Estimated by a model fitted to DFT

At the estimated r2SCAN+rVV10 level, monoclinic CuAl(10$\bar{1}$) deposited on orthorhombic CuTe(001) shows an interfacial work of separation of 0.81 J m-2.
According to estimated r2SCAN+rVV10, Pm-3m YZn(110) on R-3c AlF3(10-14) (remark: this method failed a lab check: work of separation) has an interfacial work of separation of 1.69 J m-2.
According to estimated r2SCAN+rVV10, cubic YSb(100) deposited on cubic GaAs(110) (remark: this method failed a lab check: work of separation) has an interfacial work of separation of 0.5 J m-2.
According to estimated r2SCAN+rVV10, P63/mmc Er(0001) on R-3m NaScO2(0001) (remark: this method failed a lab check: work of separation) has an interfacial work of separation of 0.96 J m-2.
At the estimated r2SCAN+rVV10 level, α-Ta(100) deposited on hexagonal TiSe(10$\bar{1}$0) shows an interfacial work of separation of 2.81 J m-2.
According to estimated r2SCAN+rVV10, fcc Au(100) deposited on tetragonal BaTe$_{3}$(101) (remark: this method failed a lab check: work of separation) has an interfacial work of separation of 1.14 J m-2.
At the estimated r2SCAN+rVV10 level, P21/m Pt6Si5(001) on I-42d AgInSe2(103) (remark: this method failed a lab check: work of separation) shows an interfacial work of separation of 1.39 J m-2.
According to estimated r2SCAN+rVV10, Pca21 CoAsS(120) on R-3 CaSnO3(01-12) has an interfacial work of separation of 0.79 J m-2.
At the estimated r2SCAN+rVV10 level, orthorhombic Pd$_{3}$Te$_{2}$(110) deposited on orthorhombic Ru$_{2}$Si(001) shows an interfacial work of separation of 2.74 J m-2.
According to estimated r2SCAN+rVV10, cubic NbN(100) deposited on α-Ti$_{3}$SiC$_{2}$(0001) has an interfacial work of separation of 3.58 J m-2.
At the estimated r2SCAN+rVV10 level, a Pt$_{3}$Sn(111)/Sn-ended Zr$_{2}$SnC(0001) (211 MAX structure) stack (remark: this method has passed no lab check, and failed one on pairs that react) shows an interfacial work of separation of 2.75 J m-2.
At the estimated r2SCAN+rVV10 level, orthorhombic Pd$_{7}$Se$_{4}$(110) deposited on monoclinic GdNbO$_{4}$(110) (remark: this method failed a lab check: work of separation) shows an interfacial work of separation of 1.06 J m-2.